Rough figures, taken from calculations and perturbed at random.

For Rh-vacancy-assisted migration of Rh-site Ge in rhodium, the migration barrier (in all three dimensions) at the approximate r²SCAN level of theory is about 1.19 eV.
Here the conduction offset (film less substrate) for P4/nmm SnO(001) on Pbca PdSe2(001) is given by approximate r2SCAN+rVV10 with HSE06 band edges as -0.22 eV.
The value we adopt for the approximate r²SCAN activation energy of diffusion of Ni-vacancy-assisted migration of Ni-site Ga in nickel is 2.8 eV.
In this work, the binding energy (positive if they attract) (Si_La(-1) + Y_La(0) → Si_La–Y_La(-1)) for a substitutional Y impurity at the La site complexed with a substitutional Si impurity at the La site in A-type lanthanum oxide (remark: Si_La–Y_La(-1) has rearranged away from the named sites; the host may rearrange around Si_La–Y_La(-1)) at the approximate HSE level is 0.27 eV.
Note on a substitutional W impurity at the In site complexed with a substitutional C impurity at the O site in bixbyite indium oxide (remark: the host may rearrange around C_O–W_In(+8); C_O–W_In(+8) may not be converged; C_O–W_In(+7) has rearranged away from the named sites; the host may rearrange around C_O–W_In(+7); C_O–W_In(+7) may not be converged; a level of C_O–W_In may be missing): transition level above valence band (+8/+7) with approximate PBE0 is 0.56 eV.
With exchange and correlation described by approximate HSE06 + spin-orbit coupling, the electron barrier from the first layer into the second for the junction between Si0.6875Ge0.3125 and Ge, strained to Ge (001) is about 0.5 eV.
Q: What is the approximate HSE06 (VASP, unrelaxed) segregation energy from the bulk for the boron dopant occupying germanium site 3, surrounded by 4 Ti and 3 Si, in the film of an a-Ti0.50(Si,Ge)0.50-on-Si0.5Ge0.5 contact (wide sample 3)? A: -1.03 eV.
